Estimates for ideal, clean interfaces

We ran ML-estimated r2SCAN+rVV10 on a film of cubic YPt₂(111) on rhombohedral Al₂O₃(0001) (remark: this method failed a lab check: work of separation) and found that its work of interfacial separation is 2.74 J m-2.
We ran ML-estimated r2SCAN+rVV10 on a film of cubic Fe(110) on monoclinic As₂Te₃(001) (remark: this method failed a lab check: work of separation) and found that its work of interfacial separation is 2.22 J m-2.
We ran ML-estimated r2SCAN+rVV10 on a film of tetragonal LaCuOS(001) on tetragonal InGaP₂(112) [zincblende (110)] and found that its work of interfacial separation is 1.12 J m-2.
We ran ML-estimated r2SCAN+rVV10 on a film of cubic YZn(100) on SiO₂(001) (P4₁2₁2) (remark: this method failed a lab check: work of separation) and found that its work of interfacial separation is 3.33 J m-2.
When Fm-3m BaO(100) on I-4 Cu2ZnSnS4(100) is calculated with ML-estimated r2SCAN+rVV10, the work of interfacial separation is 0.6 J m-2.
When C2/m NbAs2(001) on C2/c Y2GeO5(20-1) is calculated with ML-estimated r2SCAN+rVV10 (remark: this method failed a lab check: work of separation), the work of interfacial separation is 1.36 J m-2.
We ran ML-estimated r2SCAN+rVV10 on a film of cubic Ta(110) on cubic Ba₃SnO(111) and found that its work of interfacial separation is 2.14 J m-2.
We ran ML-estimated r2SCAN+rVV10 on Pnma Pd3B(001) on R-3c LaAlO3(11-20) (remark: this method failed a lab check: work of separation) and found that its work of interfacial separation is 1.86 J m-2.
We ran ML-estimated r2SCAN+rVV10 on a film of hexagonal ZrNi₃(101̄0) on cubic GaAs(110) (remark: this method failed a lab check: work of separation) and found that its work of interfacial separation is 2.51 J m-2.
We ran ML-estimated r2SCAN+rVV10 on an Au(001)/wolframite-type ZnWO₄(010) stack (remark: this method failed a lab check: a work of adhesion's change between two substrates) and found that its work of separation (WoS) is 0.61 J m-2.
We ran ML-estimated r2SCAN+rVV10 on Tl(0001) on GeO2(100) (rutile structure) (remark: this method failed a lab check: a work of adhesion's change between two substrates) and found that its work of separation (WoS) is 0.58 J m-2.
When a film of cubic Pb(111) on monoclinic BaBiO₃(111) is calculated with ML-estimated r2SCAN+rVV10 (remark: this method failed a lab check: work of separation), the work of interfacial separation is 1.18 J m-2.
We ran ML-estimated r2SCAN+rVV10 on a Cd(0001)/Ca-terminated orthorhombic perovskite-type CaSnO₃(010) stack (remark: this method failed a lab check: a work of adhesion's change between two substrates) and found that its work of separation (WoS) is 0.72 J m-2.
When a film of tetragonal Ti₅Se₄(110) on hexagonal Ru(101̄0) is calculated with ML-estimated r2SCAN+rVV10, the work of interfacial separation is 2.69 J m-2.
We ran ML-estimated r2SCAN+rVV10 on a film of hexagonal Zr₂InN(0001) on orthorhombic YSi(001) and found that its work of interfacial separation is 2.68 J m-2.
We ran ML-estimated r2SCAN+rVV10 on R-3m Ba3Nb2O8(0001) on P-3m1 CaO2H2(0001) and found that its work of interfacial separation is 0.77 J m-2.
When a film of hexagonal LaZn₅(0001) on trigonal HfS₂(0001) is calculated with ML-estimated r2SCAN+rVV10 (remark: this method failed a lab check: work of separation), the work of interfacial separation is 0.83 J m-2.
When a CuZn(110)/Sr-terminated orthorhombic perovskite-type SrZrO₃(101) stack is calculated with ML-estimated r2SCAN+rVV10 (remark: this method failed a lab check: a work of adhesion's change between two substrates), the work of separation (WoS) is 1.08 J m-2.
When a film of hexagonal Pt₂Si₃(0001) on cubic ThO₂(111) is calculated with ML-estimated r2SCAN+rVV10 (remark: this method failed a lab check: work of separation), the work of interfacial separation is 1.79 J m-2.
We ran ML-estimated r2SCAN+rVV10 on a W(110)/Sr-terminated orthorhombic perovskite-type SrHfO₃(101) stack (remark: this method failed a lab check: a work of adhesion's change between two substrates) and found that its work of separation (WoS) is 1.18 J m-2.
When a Ba(110)/wurtzite-type AlN(112̄0) stack is calculated with ML-estimated r2SCAN+rVV10 (remark: this method failed its lab check), the work of separation (WoS) is 1.19 J m-2.
We ran ML-estimated r2SCAN+rVV10 on P4/mmm CoPt(001) on Fddd TiGe2(010) and found that its work of interfacial separation is 3.83 J m-2.
When CoAl(110) on Y2SiO5(001) (X2 oxyorthosilicate structure) is calculated with ML-estimated r2SCAN+rVV10 (remark: this method failed a lab check: a work of adhesion's change between two substrates), the work of separation (WoS) is 1.13 J m-2.
We ran ML-estimated r2SCAN+rVV10 on Pm-3m NdZn(110) on P-4m2 CdZnTe2(100) [zincblende (110)] (remark: this method failed a lab check: work of separation) and found that its work of interfacial separation is 1.43 J m-2.